Estimated by a model fitted to DFT

Crystal; System; Functional; Remark; Result
zircon, ZrSiO4; As substituting for O paired with a single P atom replacing Si at nearest-neighbour distance; estimated HSE06; shallow levels aren't counted; +4/+2 level, VBM-referenced 1.36 eV
crystalline InGaZnO4, with Ga and Zn ordered in rows; substitutional Cd on the Ga sublattice paired with K in place of one Zn atom; ML-predicted HSE06; shallow levels aren't counted; transition level above valence band (+2/+1) 0.02 eV